Surrogate-model predictions

We ran ML-predicted r2SCAN+rVV10 on a rutile RuO2(110)/rock-salt TbTe(100) stack and found that its ideal work of separation (W_sep) is 2.92 J/m². When Fm-3m ErAs(100) on P63/mmc InGaO3(0001) is calculated with ML-predicted r2SCAN+rVV10 (remark: this method failed a lab check: work of separation), the ideal work of separation (W_sep) is 1.21 J/m². When Fm-3m HfO2(111) on Pnma SnSe(100) is calculated with ML-predicted r2SCAN+rVV10, the ideal work of separation (W_sep) is 0.4 J/m². We ran ML-predicted r2SCAN+rVV10 on a monoclinic YNbO4(22-1)/fluorite CaF2(111) stack and found that its ideal work of separation (W_sep) is 1.18 J/m².